crystal	space group	functional	vib. free energy (200 K) [meV atom⁻¹]
SrBiO3	Cmcm	ML-DFT (r2SCAN)	30.1